The following values are all machine-learning estimates of the named functional's results, rather than calculations or measurements. Some random noise has been added.

The ML-predicted HSE06 prediction for the pair binding energy (neutral charge states, negative if unbound) of one Al atom in an interstitial position and an interstitial Ag atom side by side in Ge (Fd-3m) is about 1.13 eV.
Based on ML-predicted HSE06, the neutral binding energy (referenced to the two isolated neutral defects, positive if pairing is favoured) for C substituting for Ge and the V_Si defect in adjacent positions in the SiGe, ordered as zinc blende (the real alloy is random) lattice is estimated at about 0.3 eV.
Estimated pairing energy (isolated neutral defects minus neutral pair, positive if bound) for the first-neighbour pair formed by Ni at a site normally held by Ge and an interstitial Ta atom in Ge (ML-predicted HSE06): 2.24 eV.
The ML-predicted HSE06 result for the cluster binding energy (isolated neutral vacancy and dopants minus the neutral cluster) of a vacancy whose nearest neighbours include one As and two Te in Si (Fd-3m) is 7.67 eV.
